Calculated results with some random noise added

{"formula": "zinc-blende AlAs", "sg": "F-43m", "case": "single Be atom replacing Al and the As monovacancy on neighbouring sites", "xc": "approximate HSE06", "energy released by the reaction Be_Al(-1) + v_As(+3) → Be_Al–v_As(+2) [eV]": 1.96}
{"formula": "Hf0.5Zr0.5O2 in hafnia's polar orthorhombic form, with Hf and Zr in alternate (001) planes", "case": "lanthanum substituting for hafnium paired with the oxygen vacancy", "xc": "approximate HSE06", "binding energy of the pair in charge state -3 [eV]": 0.21}
{"formula": "β-Ga2O3", "case": "vacancy left by a missing O atom directly beside one Be atom in place of a host Ga atom", "xc": "approximate HSE06", "binding energy (positive if they attract) (Fermi level at mid-gap) [eV]": 1.96}
{"formula": "crystalline InGaZnO4, with Ga and Zn ordered in rows", "case": "first-neighbour pair formed by one Al atom in place of a host Ga atom and the In monovacancy", "xc": "approximate HSE06", "remark": "the host may rearrange around Al_Ga–v_In(0); Al_Ga–v_In can rearrange into a lower defect; the host may rearrange around v_In(0)", "binding energy with pair and constituents neutral [eV]": 0.16}